The numbers that follow are not calculations or measurements: all are machine-learned estimates of what the specified method would give. Some random noise has been added.

In the case of As on the Se sublattice and the Sc_W substitutional defect side by side in bulk 2H-WSe2, the neutral-pair binding energy from estimated HSE06 is 0.25 eV.
Result for Br occupying one O site directly beside an interstitial N atom in rhombohedral LaAlO3, estimated HSE06 level, pairing energy (isolated neutral defects minus neutral pair, positive if bound): about 3.0 eV.
According to estimated r2SCAN, the minimum segregation energy (interface minus semiconductor interior, at the most favourable site) for one F atom in an interstitial position at the plane of contact between Ta (bcc) and Si(001) (remark: an idealized interface) equals about -1.3 eV.
The table lists the estimated HSE06 association energy (energy released on pairing, with all species neutral) for the Ag_Hf substitutional defect paired with Na substituting for Hf at nearest-neighbour distance in monoclinic HfO2 as about -0.30 eV.
Estimated HSE06 puts the binding energy for a pair of adjacent defects in zinc-blende ZnTe comprising Sb at a site normally held by Zn and a vacancy left by a missing Zn atom (remark: all defects neutral) at 2.5 eV.
The estimated HSE06 result for the neutral-state binding energy of the nearest-neighbour pair of Hf occupying one Ge site and P on the Si sublattice in SiGe, ordered as zinc blende (the real alloy is random) is 1.40 eV.
We report the estimated r2SCAN dopant segregation energy (positive if the dopant prefers the semiconductor interior to every interface site) for an extra Ni atom between lattice sites at the boundary between SiGe(110) and a film of Hf5Ge3 (remark: an idealized interface) as about -0.7 eV.
When Be substituting for Si at the interface that SiGe(110) forms with Ru2Si (Co2Si type) (remark: an idealized interface) is treated with estimated r2SCAN, the segregation energy (negative when the best interface site is more stable than a site inside the semiconductor) is -1.1 eV.
Result for the complex formed when a single S interstitial joins a vacancy whose nearest neighbours include two Be in Si (Fd-3m), estimated HSE06 level, interstitial detachment energy (cost of moving the added interstitial far from the cluster, all species neutral): 5.81 eV.
In the estimated HSE06 description of the SiMg3V cluster in Ge (Fd-3m), the total neutral-cluster binding energy is about 3.34 eV.
The entry for the Ni2Ga3/Si(001) interface with a substitutional In atom (remark: an idealized interface) records the estimated r2SCAN bulk-to-interface transfer energy (dopant energy at the best interface site minus that in the semiconductor) as -1.36 eV.
Within the estimated r2SCAN+rVV10 approximation, the work of separation (relaxed separated slabs minus the joined interface, per unit area, with the impurity on its preferred side) for Ta(110) on tetragonal zirconia-type HfO2(101) with H at 13.4 atoms per nm² between them (remark: this method failed a lab check: a work of adhesion's change between two substrates) takes the value 0.94 J/m².
Going by estimated HSE06, the neutral-pair binding energy (positive when the pair is more stable than its separate neutral parts) for the first-neighbour pair formed by substitutional As on the Ge site and substitutional S in germanium should be about 1.0 eV.
System: a film of Ru(0001) on rock salt-type MgO(001) with 13.6 atoms of H per square nanometre at the interface (remark: not checked against measurements); functional: estimated r2SCAN; film-substrate work of separation (including relaxation, with the impurity remaining on the surface where it is more stable): 0.33 J/m².
